A fitted model's guesses for possibly hypothetical materials (not first-principles results).

amorphous 77.4SiO2–7.5Y2O3–15.1MgO (mol%)
functional: an ML model of a learned potential
ρ: 2.71 g/cc